C4F6N2O6 (P-1); ML-r²SCAN; r2SCAN gap without SOC 3.98 eV
PaBe<sub>3</sub>SbO<sub>7</sub> (P1, No. 1); ML-r²SCAN; r2SCAN gap without SOC 2.73 eV
BaTiV<sub>2</sub>O<sub>8</sub> (P-3m1, No. 164); ML-r²SCAN; r2SCAN gap without SOC 2.73 eV
Sn<sub>3</sub>Ir<sub>2</sub>O<sub>3</sub> (R-3, No. 148); ML-r²SCAN; r2SCAN gap without SOC 0.95 eV
Lu6In5SbO18 (P1); ML-r²SCAN; r2SCAN gap without SOC 1.86 eV
SrZnSnO<sub>4</sub> (Imma, No. 74); ML-r²SCAN; r2SCAN gap without SOC 2.13 eV
SbI3 (C2/m); ML-r²SCAN; r2SCAN gap without SOC 2.16 eV
ordered Ga<sub>0.5</sub>Al<sub>0.5</sub>TaO<sub>4</sub> (I-4, No. 82); ML-r²SCAN; r2SCAN gap without SOC 4.00 eV
Sc<sub>2</sub>HfS<sub>5</sub> (Cmcm, No. 63); ML-r²SCAN; r2SCAN gap without SOC 1.79 eV
Mg3Be9In4Sb2Te12Se4 (P1); ML-r²SCAN; r2SCAN gap without SOC 1.14 eV
C<sub>3</sub>H<sub>8</sub>CaBO<sub>7</sub>Sb (P2<sub>1</sub>, No. 4); ML-r²SCAN; r2SCAN gap without SOC 4.73 eV
Li<sub>2</sub>AgBr<sub>3</sub> (Imm2, No. 44); ML-r²SCAN; r2SCAN gap without SOC 3.31 eV
AgGaCl3Br (P1); ML-r²SCAN; r2SCAN gap without SOC 3.56 eV
LuCd<sub>3</sub>TeI<sub>7</sub> (R-3c, No. 167); ML-r²SCAN; r2SCAN gap without SOC 2.55 eV
RaN<sub>4</sub>S<sub>8</sub> (C2/m, No. 12); ML-r²SCAN; r2SCAN gap without SOC 2.23 eV
Ac6MgSi2Se14 (P3); ML-r²SCAN; r2SCAN gap without SOC 2.18 eV
LaEu<sub>3</sub>Y<sub>2</sub>F<sub>18</sub> (Fm-3m, No. 225); ML-r²SCAN; r2SCAN gap without SOC 1.11 eV
Cs<sub>4</sub>Rb<sub>2</sub>Mn<sub>9</sub>Te<sub>12</sub> (P-1, No. 2); ML-r²SCAN; r2SCAN gap without SOC 1.63 eV
manganese tetraphosphide (P4<sub>1</sub>2<sub>1</sub>2, No. 92); ML-r²SCAN; r2SCAN gap without SOC 0.72 eV
Hg4SiTe6 (Cc); ML-r²SCAN; r2SCAN gap without SOC 0.28 eV
K<sub>7</sub>O<sub>2</sub>ICl<sub>2</sub> (I4/mmm, No. 139); ML-r²SCAN; r2SCAN gap without SOC 1.41 eV
LiLaTi<sub>2</sub>N<sub>4</sub> (Cmcm, No. 63); ML-r²SCAN; r2SCAN gap without SOC 0.23 eV
Tl10Hg3Pb2I40 (Pmma); ML-r²SCAN; r2SCAN gap without SOC 1.22 eV
C<sub>12</sub>H<sub>18</sub>N<sub>2</sub>O<sub>2</sub> (P2<sub>1</sub>/c, No. 14); ML-r²SCAN; r2SCAN gap without SOC 4.13 eV
MgZr<sub>3</sub>TiN<sub>6</sub> (Ibca, No. 73); ML-r²SCAN; r2SCAN gap without SOC 0.90 eV
KClF<sub>6</sub> (R-3, No. 148); ML-r²SCAN; r2SCAN gap without SOC 3.58 eV
BP<sub>3</sub>O<sub>9</sub> (Cc, No. 9); ML-r²SCAN; r2SCAN gap without SOC 7.12 eV
CsYMgBr<sub>6</sub> (P312, No. 149); ML-r²SCAN; r2SCAN gap without SOC 4.90 eV
Tl3VS4 (P-421c); ML-r²SCAN; r2SCAN gap without SOC 1.85 eV
MgGa<sub>2</sub>Te<sub>2</sub>Se<sub>2</sub> (C2, No. 5); ML-r²SCAN; r2SCAN gap without SOC 1.89 eV
P5H5N9 (P-1); ML-r²SCAN; r2SCAN gap without SOC 4.64 eV
Ba<sub>6</sub>Mg<sub>3</sub>Sc<sub>2</sub>Mn<sub>2</sub>Sn<sub>3</sub>S<sub>20</sub> (Cmc2<sub>1</sub>, No. 36); ML-r²SCAN; r2SCAN gap without SOC 1.59 eV